Surrogate-model predictions (not first-principles results):

Calculations on MoMn2Ir (I-4m2) with ML-r2SCAN meta-GGA yield a shear modulus of 93 GPa.
Calculations on Al5Pd2Pt (P-1, No. 2) with an ML model of the bands' velocities (r2SCAN, with PBEsol's spin-orbit correction) yield a plasma energy in r2SCAN of 5.12 eV.
With ML-r2SCAN+rVV10, we obtain for K4Ca3Tl6Se2Br40 (P1, No. 1) a bulk modulus of 12.4 GPa.
With an ML model of a dielectric-dependent hybrid with spin–orbit coupling, we obtain for the β-Al0.75In0.25GaO3/β-(Al0.375Ga0.625)2O3 interface, coherently strained to (−201)-oriented β-Al0.5Ga1.5O3 (remark: this method failed a lab check) an electron barrier from the first layer into the second of 0.09 eV.